A fitted model's guesses for possibly hypothetical materials (not simulated directly).

Crystal	Functional	Remark	Static dielectric constant
amorphous silicon aluminum boron oxynitride (Al/(Si+Al+B) = 0.37, B/(Si+Al+B) = 0.16, N/(N+O) = 0.39)	ML-r2SCAN meta-GGA	a learned potential made the glass	6.94
amorphous niobium zirconium calcium aluminum oxynitride (Zr/(Nb+Zr+Ca+Al) = 0.25, Ca/(Nb+Zr+Ca+Al) = 0.14, Al/(Nb+Zr+Ca+Al) = 0.06, N/(N+O) = 0.28)	ML-r2SCAN meta-GGA	a learned potential made the glass	25.0
amorphous P<sub>0.29</sub>Te<sub>0.44</sub>Se<sub>0.27</sub>	ML-r2SCAN meta-GGA	a learned potential made the glass	20.8
amorphous Ni<sub>0.19</sub>Si<sub>0.34</sub>N<sub>0.37</sub>O<sub>0.1</sub> (ρ = 2.116 g/cm³)	ML-r2SCAN meta-GGA	a learned potential made the glass	8.0